InAlAs (In content 50%)/GaAsSb (Sb content 18.75%), strained to In<sub>0.375</sub>Al<sub>0.625</sub>As (001) was studied in ML-HSE06 + SOC (remark: this method failed a lab check), where its E<sub>c</sub>(GaAs<sub>0.8125</sub>Sb<sub>0.1875</sub>) - E<sub>c</sub>(In<sub>0.5</sub>Al<sub>0.5</sub>As) equals -0.2 eV.

Si0.84375Ge0.15625/Si0.0625Ge0.9375 on AlAs0.75P0.25(001) was studied in ML-HSE06 + SOC (remark: this method failed a lab check), where its E<sub>c</sub>(Si<sub>0.0625</sub>Ge<sub>0.9375</sub>) - E<sub>c</sub>(Si<sub>0.84375</sub>Ge<sub>0.15625</sub>) equals 0.6 eV.

Within ML-HSE06 + SOC, InGaSb (In content 87.5%)/In<sub>0.5</sub>Al<sub>0.125</sub>Ga<sub>0.375</sub>Sb, strained to In<sub>0.8125</sub>Al<sub>0.1875</sub>Sb (001) (remark: this method failed a lab check) is found to have an E<sub>c</sub>(In<sub>0.5</sub>Al<sub>0.125</sub>Ga<sub>0.375</sub>Sb) - E<sub>c</sub>(In<sub>0.875</sub>Ga<sub>0.125</sub>Sb) of 0.1 eV.

AlGaAs (Al content 43.75%)/In<sub>0.3125</sub>Ga<sub>0.6875</sub>As<sub>0.5</sub>P<sub>0.5</sub>, strained to In<sub>0.47</sub>Al<sub>0.53</sub>As (001) was studied in ML-HSE06 + SOC (remark: this method failed a lab check), where its E<sub>c</sub>(In<sub>0.3125</sub>Ga<sub>0.6875</sub>As<sub>0.5</sub>P<sub>0.5</sub>) - E<sub>c</sub>(Al<sub>0.4375</sub>Ga<sub>0.5625</sub>As) equals -0.3 eV.